{"compound": "BaPd2Ga", "space_group": "Pmma", "method": "ML-r²SCAN", "estimated electronic band gap [eV]": 0.00}